Machine-learning estimates (not first-principles results):

Compound & Method & Density [g/cm³] \\
\hline
amorphous silicon-antimony-tellurium (22 at.% Si, 23 at.% Sb and 55 at.% Te) & an ML model of a learned potential & 4.92 \\
amorphous Si68La29Y3 oxynitride with 31% N & an ML model of a learned potential & 4.02 \\
amorphous germanium-antimony-tellurium-sulfur (15 at.% Ge, 18 at.% Sb, 6 at.% Te and 61 at.% S) & an ML model of a learned potential & 3.44 \\
amorphous Ge11Si11S11Te50Se17 & an ML model of a learned potential & 4.43 \\
amorphous arsenic-tellurium-selenium-sulfur (46 at.% As, 15 at.% Te, 28 at.% Se and 11 at.% S) & an ML model of a learned potential & 4.35 \\
a-Si20.9Sr14.5Ta4.8O42.4N17.3 & an ML model of a learned potential & 4.12 \\
a-Si-Sr-Al-O (cation ratio Si:Sr:Al = 65:22:13) & an ML model of a learned potential & 2.83 \\
amorphous germanium-silicon-tellurium-selenium (32 at.% Ge, 13 at.% Si, 31 at.% Te and 24 at.% Se) & an ML model of a learned potential & 4.56 \\
amorphous gallium-arsenic-selenium (7 at.% Ga, 52 at.% As and 41 at.% Se) & an ML model of a learned potential & 4.45 \\
a-Y-Si-Al-O (cation ratio Y:Si:Al = 48:26:26) & an ML model of a learned potential & 3.98 \\
amorphous silicon-antimony-selenium (12 at.% Si, 8 at.% Sb and 80 at.% Se) & an ML model of a learned potential & 3.99 \\
amorphous Si49Ta27Al24 oxide & an ML model of a learned potential & 3.64 \\
amorphous La68Si32 oxynitride with 10% N & an ML model of a learned potential & 5.34 \\
amorphous Sr37S34Ta21Al8 oxynitride with 30% N & an ML model of a learned potential & 4.89 \\
a-Ti18.4Si16.3O56.8N8.5 & an ML model of a learned potential & 3.23 \\
amorphous Si74Sr26 oxynitride with 10% N & an ML model of a learned potential & 2.97 \\
a-Si-Y-O (cation ratio Si:Y = 58:42) & an ML model of a learned potential & 3.55 \\
a-GaTe3 & an ML model of a learned potential & 5.38 \\
a-Mg26.8Y21.9O34.3N16.9 & an ML model of a learned potential & 4.08 \\
amorphous gallium-antimony-sulfur (15 at.% Ga, 12 at.% Sb and 73 at.% S) & an ML model of a learned potential & 3.13 \\
a-(La0.69Al0.31)2O3 & an ML model of a learned potential & 5.32 \\
a-Al-Si-Ta-O (cation ratio Al:Si:Ta = 68:26:6) & an ML model of a learned potential & 3.10 \\
amorphous germanium-antimony-selenium-sulfur (32 at.% Ge, 7 at.% Sb, 31 at.% Se and 30 at.% S) & an ML model of a learned potential & 3.83 \\
amorphous germanium-arsenic-selenium-sulfur (5 at.% Ge, 15 at.% As, 54 at.% Se and 26 at.% S) & an ML model of a learned potential & 3.59 \\